Surrogate-model predictions

With surrogate r2SCAN+rVV10, we obtain for Ru2B3(10-10) [P6_3/mmc] grown on chrome carbide (101) [Pnma] a W_sep of 5.3 J/m^2.

With surrogate r2SCAN+rVV10, we obtain for LuMg(100) [Pm-3m] grown on divanadium carbide (110) [Pbcn] a W_sep of 3.8 J/m^2.

Calculations on Fd-3m CoCr2O4(100) on P4/nmm ThOTe(001) with surrogate r2SCAN+rVV10 yield a W_sep of 1.3 J/m^2.

With surrogate r2SCAN+rVV10, we obtain for iron platinum (101) [P4/mmm] grown on iron(110) [Im-3m] a W_sep of 4.5 J/m^2.

Calculations on P63/mmc InGaO3(0001) on Fm-3m NaCl(110) with surrogate r2SCAN+rVV10 yield a W_sep of 0.5 J/m^2.

With surrogate r2SCAN+rVV10, we obtain for LaAsTe(001) [Pnma] grown on magnesium iodide (01-11) [P-3m1] a W_sep of 0.8 J/m^2.

With surrogate r2SCAN+rVV10, we obtain for Ru(0001) on Si2N2O(110) (sinoite structure) (remark: this method failed its lab check) a W_sep of 2.1 J/m^2.

Calculations on P4/mmm CoPt(101) on P63/mmc WS2(0001) with surrogate r2SCAN+rVV10 (remark: this method failed a lab check: work of separation) yield a W_sep of 1 J/m^2.

Calculations on P-1 HfZrO4(001) [baddeleyite (001)] on Pnma GdGaO3(100) with surrogate r2SCAN+rVV10 yield a W_sep of 2.3 J/m^2.

With surrogate r2SCAN+rVV10, we obtain for P6/mmm ThIr5(10-10) on Fm-3m TiN(100) a W_sep of 2.5 J/m^2.

Calculations on thorium(111) [Fm-3m] grown on copper(II) sulfide (0001) [P6_3/mmc] with surrogate r2SCAN+rVV10 yield a W_sep of 4.2 J/m^2.

With surrogate r2SCAN+rVV10, we obtain for cobalt monosilicide (111) [P2_13] grown on barium carbonate (001) [Pnma] (remark: this method failed a lab check: work of separation) a W_sep of 0.6 J/m^2.

With surrogate r2SCAN+rVV10, we obtain for Fm-3m Ir(111) on P-3m1 Ta2C(10-10) a W_sep of 6.4 J/m^2.

With surrogate r2SCAN+rVV10, we obtain for zirconium(10-10) [P6_3/mmc] grown on LaZn(110) [Pm-3m] a W_sep of 2.6 J/m^2.

Calculations on molybdenum dioxide (101) [P4_2/mnm] grown on palladium(111) [Fm-3m] with surrogate r2SCAN+rVV10 yield a W_sep of 2.5 J/m^2.

With surrogate r2SCAN+rVV10, we obtain for NaTmS2(0001) [R-3m] grown on thallium(III) fluoride (101) [Pnma] a W_sep of 1.4 J/m^2.